# Properties predicted by machine learning for known or invented materials (not calculations)

Calculations on a F substitutional on O (F<sub>O</sub>) in Zn<sub>2</sub>OS in I-42d, tetragonal with ML-hybrid DFT (HSE06) (remark: further charges may be stable) yield a transition level above valence band (+1/0) of 2.53 eV. With ML-DD-RSH-CAM, we obtain for a Pd substitutional on Se (Pd<sub>Se</sub>) in RhBiSe in P2<sub>1</sub>3, cubic (remark: further charges may be stable) a transition level above valence band (+1/0) of 0.12 eV. Calculations on Ga on the Ca site (Ga<sub>Ca</sub>) in GaCa<sub>3</sub>N<sub>3</sub> in P6<sub>3</sub>/m, hexagonal with ML-DD-RSH-CAM (remark: further charges may be stable) yield a transition level above valence band (+1/0) of 2.07 eV. With ML-r2SCAN with HSE06 band edges, we obtain for a F substitutional on O (F<sub>O</sub>) in orthorhombic RhLaO<sub>3</sub> (remark: further charges may be stable) a transition level above valence band (+1/0) of 1.59 eV.